Machine-learning estimates for real and hypothetical materials (not calculations):

When Ge at infinite dilution in Sb (R-3m) is calculated with ML-r2SCAN+rVV10, the heat of solution from its element is 0.27 eV.
We ran ML-r2SCAN on Sr at infinite dilution in Zn (P6₃/mmc) and found that its heat of solution from its element is 0.90 eV.